Estimated by a model fitted to DFT

At the ML-predicted r²SCAN+rVV10 level, W2C(010) [Pbcn] deposited on Na3Sb(10-10) [P63/mmc] (remark: this method failed a lab check: work of separation) shows a work of separation of 1.42 J/m². At the ML-predicted r²SCAN+rVV10 level, Pm(0001) [P63/mmc] deposited on TiC(100) [Fm-3m] shows a work of separation of 2.64 J/m². According to ML-predicted r²SCAN+rVV10, TiAl(110) [P4/mmm] deposited on ZnSb(100) [Pbca] (remark: this method failed a lab check: work of separation) has a work of separation of 1.69 J/m². According to ML-predicted r²SCAN+rVV10, TiTe2(0001) [P-3m1] deposited on CuPN2(110) [I-42d] (remark: this method failed a lab check: work of separation) has a work of separation of 0.49 J/m². At the ML-predicted r²SCAN+rVV10 level, P63/mmc Re(0001) on Pbcn W2C(010) shows a work of separation of 5.4 J/m². According to ML-predicted r²SCAN+rVV10, Mo(110) [Im-3m] deposited on TlInTe2(110) [I4/mcm] (remark: this method failed a lab check: work of separation) has a work of separation of 2.29 J/m². At the ML-predicted r²SCAN+rVV10 level, LaRh(010) [Cmcm] deposited on FeP2(101) [Pnnm] (remark: this method failed a lab check: work of separation) shows a work of separation of 2.9 J/m². According to ML-predicted r²SCAN+rVV10, Cu3Au(100) [Pm-3m] deposited on NiTiO3(0001) [R-3] (remark: this method failed a lab check: work of separation) has a work of separation of 1.54 J/m².